# Neural-network predictions for known or invented materials (not simulated directly)

## Na₄NbO₁₂Ta₃ [R3], vacancy on the Ta sublattice, at the allowed chemical potentials that minimize its formation energy
ML-r2SCAN with HSE06 band edges results
remark: further charges may be stable
defect formation enthalpy with the Fermi energy at midgap: 5.52 eV